# Approximate values from a learned model for possibly hypothetical materials

1. β-AlIn0.25Ga0.75O3/β-Ga2O3 interface on β-In2O3(001): an ML model of a dielectric-dependent hybrid + spin-orbit coupling (remark: this method failed a lab check) conduction band offset E_c(β-Ga2O3) − E_c(β-AlIn0.25Ga0.75O3) -0.60 eV
2. PbSnO3/SrHf0.5Ti0.5O3 interface on SrTiO3(001): an ML model of a dielectric-dependent hybrid + spin-orbit coupling (remark: this method failed a lab check) conduction band offset E_c(SrHf0.5Ti0.5O3) − E_c(PbSnO3) 0.78 eV
3. KNbO3/PbHfO3 interface on LaScO3(001): an ML model of a dielectric-dependent hybrid + spin-orbit coupling (remark: this method failed a lab check) conduction band offset E_c(PbHfO3) − E_c(KNbO3) 1.12 eV
4. PbTiO3/BaTiO3 interface on KTa0.75Nb0.25O3(001): an ML model of a dielectric-dependent hybrid + spin-orbit coupling (remark: this method failed a lab check) conduction band offset E_c(BaTiO3) − E_c(PbTiO3) -0.05 eV